Estimates from a network trained on simulations for real and hypothetical materials (not simulated directly):

We ran ML-r2SCAN shifted to the HSE06 gap on Cu6Te8Se9S9F6 in No. 74 and found that its refractive-index anisotropy at 589 nm is 0.8.
We ran ML-r2SCAN+rVV10 shifted to the HSE06 gap on K3Y2LaSe6 in C2/m and found that its refractive-index anisotropy at 589 nm is 0.16.
When NaPb3Cl7 in No. 63 is calculated with ML-r2SCAN+rVV10 shifted to the HSE06 gap, the refractive-index anisotropy at 589 nm is 0.05.
We ran ML-r2SCAN+U shifted to the HSE06 gap on K2CuMnCl6 in No. 87 and found that its refractive-index anisotropy at 589 nm is 0.7.
We ran ML-r2SCAN shifted to the HSE06 gap on Na3GaSe3 in No. 14 and found that its refractive-index anisotropy at 589 nm is 0.04.
We ran ML-r2SCAN+rVV10 shifted to the HSE06 gap on C14H30N4O10 in No. 2 and found that its refractive-index anisotropy at 589 nm is 0.19.
We ran ML-r2SCAN+U shifted to the HSE06 gap on Ti2CuBaO6 in No. 146 and found that its refractive-index anisotropy at 589 nm is 0.13.
We ran ML-r2SCAN shifted to the HSE06 gap on TlMgVO4 in Pnma and found that its refractive-index anisotropy at 589 nm is 0.06.